A fitted model's guesses for known or invented materials (not first-principles results):

indium disilicate (110) covered by rubidium chloride (100) by ML-r²SCAN+rVV10 (remark: this method failed a lab check) => work per unit area to separate the interface into two free surfaces 0.49 J m-2
FeMnSe₂ (I-42d), antisite Fe on the Mn sublattice (Fe(Mn)) by ML-r²SCAN with HSE06 band edges (remark: further charges may be stable) => donor level (+1/0) above Ev 0.61 eV
a-Sb₁₉Si₁₄Ge₁₄Ga₅₃ by ML-r2SCAN meta-GGA (remark: a learned potential made the glass) => static dielectric constant ε0 22.3
amorphous Ba39Nb33Si14B14 oxide by ML-r²SCAN with HSE06's shift (remark: a learned potential made the glass; this method failed a lab check) => estimated Tauc-plot optical bandgap 4.79 eV
AuMn₃TlTe₄ (Ima2) by ML-HSE06 hybrid DFT => estimated VBM–CBM gap 1.84 eV
Pt₂Bi₂In₂V₂La (Cmcm) by ML-r2SCAN meta-GGA => ħω_p 2.09 eV
Fm-3m Pt(111) on P63/m Sr3GaN3(0001) by ML-r²SCAN+rVV10 with HSE06 band edges (remark: this method failed a lab check) => Ec − EF at the interface -0.15 eV
molybdenum(110) on a ditungsten carbide (111) substrate by ML-r²SCAN+rVV10 (remark: this method failed a lab check) => reversible work per unit area to separate the interface into two free surfaces 4.49 J m-2
Mg6TiSe8 (Fm-3m), Se vacancy by ML-r²SCAN with HSE06 band edges (remark: further charges may be stable) => donor level (+1/0) above Ev 1.74 eV
RhAu4 (I4/m), neutral Au vacancy, Au-rich by ML-r2SCAN meta-GGA => E_f 0.68 eV
amorphous 55HfO₂–33SiO₂–12TiO₂ (mol%) by ML-r²SCAN with HSE06's shift (remark: a learned potential made the glass; this method failed a lab check) => estimated Tauc-plot optical bandgap 4.43 eV
GaAsSb (Sb fraction 0.4375)/In₀.₀₆₂₅Al₀.₈₇₅Ga₀.₀₆₂₅As interface, pseudomorphic on CdS₀.₁₂₅Se₀.₈₇₅(001) by ML-HSE06 + SOC (remark: this method failed a lab check) => conduction band offset ΔEc (positive if lower in GaAs₀.₅₆₂₅Sb₀.₄₃₇₅) 0.36 eV
Be(0001) on ZrO2(−111) (baddeleyite structure) by ML-r²SCAN+rVV10 with HSE06 band edges => Ec − EF at the interface 1.45 eV
MoCrGaO₆ (P4₂nm), at 300 K by ML-r²SCAN+U => lattice contribution to thermal conductivity in the isotopically pure limit 10.5 W/m·K
CsAg3Se2 (C2/m), (001) surface, from the bulk band edges by ML-r²SCAN+rVV10 => ionization energy 2.39 eV
strontium oxide (100) covered by indium monotelluride (100) by ML-r²SCAN+rVV10 (remark: this method failed a lab check) => work per unit area to separate the interface into two free surfaces 0.51 J m-2
amorphous hafnium oxide with a Zr₃Co overlayer, with 7 interfacial O atoms per nm² by ML-r2SCAN meta-GGA (remark: a learned potential made the glass; this method failed a lab check) => effective workfunction Φ_eff 3.50 eV
LiNaSO₃ (P321) by ML-r²SCAN+rVV10 => formation energy -1.88 eV per atom
LaCsS₂ (R-3m) by ML-r2SCAN meta-GGA => average LTC at room temperature excluding isotope scattering, from r2SCAN Boltzmann transport calculations 2.80 W/m·K
Cu₂Ba₂SbO₆ (C2/m), (20-1) slab by ML-DFT (PBEsol) => surface energy 0.56 J m-2
Bi dissolved in Cu at 500 K by ML-r2SCAN meta-GGA => ΔG_seg (bulk → GB) -1.04 eV
HfTi₂Ta (P2₁/m) by ML-r2SCAN meta-GGA => formation energy 0.07 eV per atom
SbCl₃F₂ (I4), Mo-for-F substitution (Mo(F)) by ML-DD-RSH-CAM (remark: further charges may be stable) => acceptor level (0/−1) above Ev 4.95 eV
VZn₂DyO₆ (Pnma) by ML-r2SCAN meta-GGA (remark: without LO-TO splitting) => top zone-centre optical mode 880 cm-1
AlGaF6 (P-1) by ML-r2SCAN meta-GGA (remark: without LO-TO splitting) => top zone-centre optical mode 681 cm-1
monolayer titanium trisulfide in contact with Ti₂CCl₂ by ML-r²SCAN+rVV10 => energy per unit area to separate the interface into unrelaxed slabs 0.28 J m-2
ceria(110) covered by indium phosphide (100) by ML-r²SCAN+rVV10 with HSE06 band edges => valence band offset ΔEv (positive if lower in CeO₂) 2.36 eV
Cu(001) on Zr-ended SrZrO3(101) (orthorhombic perovskite structure) by ML-r²SCAN+rVV10 (remark: this method failed a lab check) => reversible work per unit area to separate the interface into two free surfaces 1.32 J m-2
cubic carbon(100) covered by hafnium(0001), fit 3 by ML-r²SCAN+rVV10 (remark: this method failed a lab check) => work per unit area to separate the interface into two free surfaces 5.74 J m-2
W₂Mg₃S₉ (C2/c), at 300 K by ML-r2SCAN meta-GGA => lattice contribution to thermal conductivity in the isotopically pure limit 2.29 W/m·K
MgZn2Te3 (Cc) by ML-r2SCAN meta-GGA => electronic part of the relative permittivity (εel) 6.70
Sn (P6₃/mmc), (0001) slab by ML-r²SCAN+rVV10 => work function Φ 4.32 eV